Compound, Theory, Remark, Predicted Tauc band gap [eV]
amorphous Si0.77W0.14Al0.05Hf0.04O2.115, ML-r²SCAN with HSE06's shift, a learned potential made the glass; this method failed a lab check, 4.76
amorphous Ge57Te33S10, ML-r²SCAN with HSE06's shift, a learned potential made the glass; this method failed a lab check, 0.35
amorphous Sn0.57Zr0.43O2, ML-r²SCAN with HSE06's shift, a learned potential made the glass; this method failed a lab check, 3.59
amorphous As28Se39Sn33, ML-r²SCAN with HSE06's shift, a learned potential made the glass; this method failed a lab check, 0.71
amorphous As8Sb64Te28, ML-r²SCAN with HSE06's shift, a learned potential made the glass; this method failed a lab check, 0.28
amorphous Ti0.53La0.3Si0.17O1.85, ML-r²SCAN with HSE06's shift, a learned potential made the glass; this method failed a lab check, 4.37
amorphous Hf0.62Zr0.3La0.08O1.96, ML-r²SCAN with HSE06's shift, a learned potential made the glass; this method failed a lab check, 5.30
amorphous Al0.83Ba0.09Sr0.08OxNy (N/(N+O) = 0.5), ML-r²SCAN with HSE06's shift, a learned potential made the glass; this method failed a lab check, 3.91
amorphous Zr0.37La0.36Hf0.27OxNy (N/(N+O) = 0.5), ML-r²SCAN with HSE06's shift, a learned potential made the glass; this method failed a lab check, 3.05
amorphous Hf0.43Al0.24Ta0.22Nb0.11O2.045, ML-r²SCAN with HSE06's shift, a learned potential made the glass; this method failed a lab check, 4.55
amorphous Zr0.61Hf0.29Ti0.1O2, ML-r²SCAN with HSE06's shift, a learned potential made the glass; this method failed a lab check, 4.53
amorphous Si0.84Ge0.1Na0.06O1.91, ML-r²SCAN with HSE06's shift, a learned potential made the glass; this method failed a lab check, 6.31
amorphous Na0.37Si0.35Al0.28O1.305, ML-r²SCAN with HSE06's shift, a learned potential made the glass; this method failed a lab check, 5.62
amorphous Ti0.8Ta0.16Pb0.04O2.04, ML-r²SCAN with HSE06's shift, a learned potential made the glass; this method failed a lab check, 4.00
amorphous Te0.88Sc0.12O1.94, ML-r²SCAN with HSE06's shift, a learned potential made the glass; this method failed a lab check, 3.60
amorphous As37Sb18Se30Te15, ML-r²SCAN with HSE06's shift, a learned potential made the glass; this method failed a lab check, 0.97
amorphous Fe66Sr24Hf10 oxide, ML-r²SCAN with HSE06's shift, a learned potential made the glass; this method failed a lab check, 4.17
amorphous As26S30Se44, ML-r²SCAN with HSE06's shift, a learned potential made the glass; this method failed a lab check, 1.72
amorphous As8Ge11S46Te35, ML-r²SCAN with HSE06's shift, a learned potential made the glass; this method failed a lab check, 1.03
non-crystalline Hf-Ti-La-O (cation ratio Hf:Ti:La = 79:14:7), ML-r²SCAN with HSE06's shift, a learned potential made the glass; this method failed a lab check, 4.41
amorphous La0.56Hf0.27Sr0.17OxNy (N/(N+O) = 0.62), ML-r²SCAN with HSE06's shift, a learned potential made the glass; this method failed a lab check, 2.71
amorphous As23P14B3Te60, ML-r²SCAN with HSE06's shift, a learned potential made the glass; this method failed a lab check, 0.64
amorphous Ca0.53Si0.3K0.17O1.215, ML-r²SCAN with HSE06's shift, a learned potential made the glass; this method failed a lab check, 5.36
amorphous Nb0.84W0.16O2.58, ML-r²SCAN with HSE06's shift, a learned potential made the glass; this method failed a lab check, 4.04
amorphous Ga33B8Te59, ML-r²SCAN with HSE06's shift, a learned potential made the glass; this method failed a lab check, 1.01
amorphous Zr0.67Si0.28Y0.05OxNy (N/(N+O) = 0.21), ML-r²SCAN with HSE06's shift, a learned potential made the glass; this method failed a lab check, 3.92
amorphous B0.89Sr0.11OxNy (N/(N+O) = 0.38), ML-r²SCAN with HSE06's shift, a learned potential made the glass; this method failed a lab check, 5.22
amorphous Si55Ba45 oxynitride with 62% N, ML-r²SCAN with HSE06's shift, a learned potential made the glass; this method failed a lab check, 3.47
amorphous Sb53Bi43Hf4 oxide, ML-r²SCAN with HSE06's shift, a learned potential made the glass; this method failed a lab check, 3.43
amorphous Ta0.64Pb0.2Bi0.16O2.04, ML-r²SCAN with HSE06's shift, a learned potential made the glass; this method failed a lab check, 4.16
amorphous Mo65Pb35 oxide, ML-r²SCAN with HSE06's shift, a learned potential made the glass; this method failed a lab check, 3.83
amorphous Ge28In3Se59Si10, ML-r²SCAN with HSE06's shift, a learned potential made the glass; this method failed a lab check, 1.45